These calculated values have been blurred a little, so none is exact

HfZrO4 (Pc), one Ga atom in place of a host Hf atom directly beside Ta substituting for Hf, an ordered alloy / approximate HSE06 / ε(+1/0) referenced to the valence band edge: 0.78 eV
4H-SiC, Ge_Si-V_Si pair / approximate HSE06 (remark: Ge_Si–v_Si(+1) can rearrange into a lower defect; Ge_Si–v_Si(0) can rearrange into a lower defect; Ge_Si–v_Si can rearrange into a lower defect; at or just beyond a band edge in HSE06) / transition level above valence band (+1/0): -0.59 eV
monoclinic HfO2, complex of a Ba_Hf substitution and niobium replacing a hafnium atom / approximate HSE06 / -1/-2 level relative to the VBM: 4.4 eV
bulk 2H-WSe2, vacancy left by a missing Se atom and the Re-on-W substitution side by side / approximate HSE06 / energy of the 0/-1 transition above the valence band top: 1.02 eV
α-Al2O3, C_O-Ca_Al pair / approximate HSE06 / transition level above valence band (-1/-2): 4.9 eV
monoclinic ZrO2, Al substituting for Zr directly beside a single C atom replacing O / approximate HSE06 / transition level above valence band (+3/+2): 3.41 eV
quartz (SiO2) (P3221), O vacancy / approximate HSE06 / 0/-1 level relative to the VBM: 7.57 eV
wurtzite AlN, Ca_Al-Si_Al complex / approximate HSE06 (remark: at or just beyond a band edge in HSE06) / ε(0/-2) above the valence band maximum: 5.98 eV
β-Ga2O3, one S atom in place of a host O atom and a single Ga vacancy side by side / approximate HSE06 (remark: S_O–v_Ga can rearrange into a lower defect) / -1/-3 charge-state transition energy above the VBM: 3.13 eV